Estimates for ideal, clean interfaces

Calculations on Fm-3m TbTe(100) on F-43m NbRuSb(100) with ML-r2SCAN+rVV10 (remark: this method failed a lab check: work of separation) yield a work of separation W$_{sep}$ of 1.69 J/m2. Calculations on HgCdTe$_{2}$ (001) [zincblende (100)] grown on KCl (100) with ML-r2SCAN+rVV10 yield a work of separation W$_{sep}$ of 0.27 J/m2. With ML-r2SCAN+rVV10, we obtain for Ir (111) grown on RhTe (10-10) a work of separation W$_{sep}$ of 2.29 J/m2. Calculations on TiN (100) grown on InTe (100) with ML-r2SCAN+rVV10 yield a work of separation W$_{sep}$ of 1 J/m2. Calculations on Ag (110) grown on Ti$_{3}$Ge (110) with ML-r2SCAN+rVV10 yield a work of separation W$_{sep}$ of 2.32 J/m2. Calculations on SrSn (010) grown on TlInTe$_{2}$ (110) with ML-r2SCAN+rVV10 (remark: this method failed a lab check: work of separation) yield a work of separation W$_{sep}$ of 0.92 J/m2. With ML-r2SCAN+rVV10, we obtain for CdTe (110) grown on Ca$_{3}$WO$_{6}$ (010) a work of separation W$_{sep}$ of 0.5 J/m2. With ML-r2SCAN+rVV10, we obtain for TmIn$_{3}$ (100) grown on AgI (110) (remark: this method failed a lab check: work of separation) a work of separation W$_{sep}$ of 0.96 J/m2. With ML-r2SCAN+rVV10, we obtain for RhSi (111) grown on Ir$_{2}$P (111) a work of separation W$_{sep}$ of 4.39 J/m2. With ML-r2SCAN+rVV10, we obtain for Ti$_{3}$SiC$_{2}$ (0001) grown on Pt$_{3}$Te$_{4}$ (0001) a work of separation W$_{sep}$ of 2.78 J/m2. With ML-r2SCAN+rVV10, we obtain for Ag$_{3}$Sn (001) grown on ZrSiO$_{4}$ (110) (remark: this method failed a lab check: work of separation) a work of separation W$_{sep}$ of 0.46 J/m2. Calculations on CoSi (100) grown on TiS$_{3}$ (10-1) with ML-r2SCAN+rVV10 (remark: this method failed a lab check: work of separation) yield a work of separation W$_{sep}$ of 1.15 J/m2. With ML-r2SCAN+rVV10, we obtain for Au (111) grown on ScAuSn (110) (remark: this method failed a lab check: work of separation) a work of separation W$_{sep}$ of 2.48 J/m2. With ML-r2SCAN+rVV10, we obtain for Na$_{3}$OCl (100) grown on NaF (100) a work of separation W$_{sep}$ of 0.76 J/m2. Calculations on BaAg$_{5}$ (0001) grown on AlAs (110) with ML-r2SCAN+rVV10 (remark: this method failed a lab check: work of separation) yield a work of separation W$_{sep}$ of 1.15 J/m2. With ML-r2SCAN+rVV10, we obtain for TaSi$_{2}$ (10-10) grown on SrRuO$_{3}$ (100) a work of separation W$_{sep}$ of 3.11 J/m2. With ML-r2SCAN+rVV10, we obtain for CaAg (010) grown on SrIn$_{2}$P$_{2}$ (0001) (remark: this method failed a lab check: work of separation) a work of separation W$_{sep}$ of 1.69 J/m2. With ML-r2SCAN+rVV10, we obtain for ScF$_{3}$ (110) grown on SrCN$_{2}$ (01-12) a work of separation W$_{sep}$ of 1.27 J/m2. With ML-r2SCAN+rVV10, we obtain for Ag (110) grown on Ru$_{2}$B$_{3}$ (10-10) a work of separation W$_{sep}$ of 2.68 J/m2. Calculations on I4/mmm Li2CN2(100) on R-3m SrZrN2(10-14) with ML-r2SCAN+rVV10 yield a work of separation W$_{sep}$ of 0.67 J/m2. With ML-r2SCAN+rVV10, we obtain for indium phosphide (111)A (F4̄3m) grown on Ag₂BaSnSe₄(010) (I222) a work of separation W$_{sep}$ of 1.02 J/m2. With ML-r2SCAN+rVV10, we obtain for F-43m NbFeSb(110) on F-43m ZrCoBi(100) a work of separation W$_{sep}$ of 2.39 J/m2. Calculations on Pt$_{2}$Si (112) grown on W$_{2}$B (211) with ML-r2SCAN+rVV10 yield a work of separation W$_{sep}$ of 3.9 J/m2. With ML-r2SCAN+rVV10, we obtain for Cr(110) on MgF2(100) (rutile structure) (remark: this method failed a lab check: a work of adhesion's change between two substrates) a work of separation W$_{sep}$ of 0.59 J/m2. Calculations on Fm-3m Co(100) on P63/mmc CuScO2(11-20) with ML-r2SCAN+rVV10 (remark: this method failed a lab check: work of separation) yield a work of separation W$_{sep}$ of 1.43 J/m2. Calculations on I4/mcm Nb5Si3(110) on P4/mbm Nb3Si2(100) with ML-r2SCAN+rVV10 yield a work of separation W$_{sep}$ of 4.03 J/m2. With ML-r2SCAN+rVV10, we obtain for Ta$_{2}$AlC (0001) grown on IrSi (011) a work of separation W$_{sep}$ of 4.76 J/m2. With ML-r2SCAN+rVV10, we obtain for CoPt (001) grown on Pb$_{2}$ZrTiO$_{6}$ (110) [perovskite (100)] (remark: this method failed a lab check: work of separation) a work of separation W$_{sep}$ of 1.84 J/m2. With ML-r2SCAN+rVV10, we obtain for Pt$_{3}$Si (10-1) grown on HfIr$_{3}$ (100) a work of separation W$_{sep}$ of 4.62 J/m2. Calculations on PbSe (110) grown on SnS$_{2}$ (0001) with ML-r2SCAN+rVV10 yield a work of separation W$_{sep}$ of 0.31 J/m2. Calculations on CoGa (110) grown on Ba$_{3}$MgNb$_{2}$O$_{9}$ (11-20) with ML-r2SCAN+rVV10 (remark: this method failed a lab check: work of separation) yield a work of separation W$_{sep}$ of 1.18 J/m2. Calculations on YPd$_{3}$ (110) grown on rhombohedral BaTiO$_{3}$ (11-20) with ML-r2SCAN+rVV10 (remark: this method failed a lab check: work of separation) yield a work of separation W$_{sep}$ of 2.02 J/m2.